{"formula": "Cs3Tl2Br7", "sg": "I4/mmm", "xc": "ML-HSE", "estimated E_gap [eV]": 0.0}
{"formula": "Ba4Ti3O10", "sg": "Fmm2", "xc": "ML-r2SCAN+rVV10", "m_e* [m_0]": 1.5}
{"formula": "Zr2Se(100)/ZrSe2(0001)", "xc": "ML-r2SCAN+rVV10 with HSE06 band edges", "remark": "this method failed a lab check", "electron injection barrier [eV]": 0.1}
{"formula": "BaAl2GeO6", "sg": "P-1", "xc": "ML-HSE", "estimated E_gap [eV]": 5.7}